Output of a DFT surrogate for possibly hypothetical materials (not first-principles results):

CdNiGe2O6 in C2/c by ML-r2SCAN → effective hole mass 5.9 m0
CsTlBi2Br8 in R-3 by ML-r2SCAN+rVV10 → effective hole mass 2.30 m0
Mg4Sb2S in P21 by ML-r2SCAN → effective hole mass 0.61 m0
Cs2K3Li5Se2S3 in I4/mmm by ML-r2SCAN+rVV10 → effective hole mass 1.61 m0
YIn3As4S in P41212 by ML-r2SCAN+rVV10 → effective hole mass 0.70 m0
K3Bi3PaS8 in R-3m by ML-r2SCAN+rVV10 → effective hole mass 30.5 m0
ZnAl4As4S in R3m by ML-r2SCAN → effective hole mass 0.62 m0
Cd2TiF8 in C2/m by ML-r2SCAN → effective hole mass 3.7 m0
SnGeSiS6 in P21/c by ML-HSE06 with spin-orbit coupling where it matters, averaged at 300 K, over all directions → average hole effective mass (HSE06) 2.46 m0
C8H20N10Ni in P21/c by ML-r2SCAN+rVV10 → effective hole mass 8.7 m0
Rb2AgPdF5 in P4/mmm by ML-r2SCAN+rVV10 → effective hole mass 1.20 m0
Zn2Cd2HgSe5 in P4mm by ML-r2SCAN+rVV10 → effective hole mass 0.64 m0